ML estimates for materials that may not exist (not calculations).

* NaMgP (P4/nmm), (001)-oriented surface: ML-r²SCAN ionization energy 2.95 eV
* ScNbO₄(111̄) [P2/c]/KO(011) [Immm] heterojunction: ML-r2SCAN+rVV10 with HSE06 band edges Ev(ScNbO₄) - Ev(KO) -3.64 eV
* glassy Co₇₆B₁₅Te₉ (at.%): ML-r²SCAN (remark: a learned potential made the glass) mass density 8.35 g/cc
* amorphous Si83Al13La4 oxide: an ML model of a learned potential mass density 2.39 g/cc